compound, symmetry, system, theory, ΔEf [eV]
Ca2Pd3Ga4Si, "P-4m2, tetragonal", "neutral missing Si atom, Si-rich", ML-r2SCAN meta-GGA, 0.97
Ca7Mg3Mn9In4Au, "P-4, tetragonal", "neutral missing Mg atom, Mg-rich", ML-r2SCAN meta-GGA, 1.09